Within ML-HSE, Zr replacing Sc in Au3ScO6 [P-1] (remark: further charges may be stable) is found to have a transition level above valence band (+1/0) of 1.9 eV.
Within ML-GGA-PBEsol, Ra2Y6SbSe7 (100) [Fm-3m] is found to have a surface energy of 0.4 J/m2.
HPuBr6 [C2/m] was studied in ML-r2SCAN+rVV10, where its mean electron effective mass equals 9 m_e.
Gd2Cr16Ni2Hg [Cm] was studied in ML-r2SCAN, quasi-harmonic to first order, where its mean linear thermal expansion at 300 K by r2SCAN equals 12 10⁻⁶/K.
A neutral Te vacancy in Ti2PbTe [I4_1/amd] (under tellurium-rich conditions) was studied in ML-r2SCANh, where its formation energy equals 3.6 eV.
Within ML-r2SCAN+rVV10, CuSc4ONH7Cl (010) [Cm] (from the bulk band edges) is found to have an ionization energy of 4.1 eV.
Sm3ScO6 [F-43m] was studied in ML-r2SCANh (remark: without LO-TO splitting), where its highest zone-center phonon frequency equals 621 cm-1.
Sn6O (130) [P222_1] was studied in ML-r²SCAN, where its surface energy equals 0.4 J/m2.